crystal & symmetry & method & static k value \\
\hline
RbYNb$_{2}$O$_{7}$ & P4/mmm & ML-r2SCAN meta-GGA & 61.8 \\
MgBeSi2P4 & I-4 & ML-r2SCAN meta-GGA & 10.2 \\
Ba$_{2}$InIrS$_{6}$ & C2/m & ML-PBEsol+U & 24.2 \\
Rb$_{4}$NaCd$_{5}$F$_{15}$ & P$\bar{1}$ & ML-r2SCAN meta-GGA & 8.1 \\